Estimates, from a fitted model

For each compound: ML-estimated E_g [eV]; ML-estimated Debye θ [K]; ML-estimated heat of formation [eV/atom]; ML-estimated bulk modulus K [gigapascals]; ML-estimated volume per atom [Å³]
SnCl₂O₃F₂, 3.74, 187, -1.0, 14.6, 18.8
Nb₂Na₃S₈, 2.02, 246, -1.1, 26.7, 23
Zn₀.₉Hg₀.₁Sc₂S₄, 1.97, 348, -1.8, 86, 21
NaIn₅Te₈, 1.18, 148, -0.49, 22.9, 35
Nd2CuMnO6, 1.11, 411, -2.7, 157, 11.5
K₀.₂₅Cs₀.₇₅RbP₂Se₈, 2.28, 146, -0.57, 13.6, 31
Ca₂NiBr₂O₂, 3.04, 271, -2.3, 44.7, 18.4
BaNa₂S₂, 3.68, 290, -1.7, 35.0, 26
Si₀.₈₁Sb₀.₁₉, 0.74, 390, 0.04, 72, 22
Cs₂AgBiBr₀.₆₇I₅.₃₃, 1.95, 119, -1.0, 19.0, 42
SrFe₂B₂O₇, 2.25, 468, -2.4, 108, 11.2
Rb2SiAg2S4, 3.11, 187, -0.9, 24.9, 26
Zr₀.₄Hf₀.₆S₂, 1.79, 242, -1.8, 37.3, 22
ZrMnN₂, 1.49, 540, -1.3, 177, 11.4
Hf2Ca9Br2N8, 2.61, 388, -1.6, 83, 17.9
Ga₁.₀₇Sb₀.₉₃Te₀.₃, 0.72, 253, -0.25, 54, 29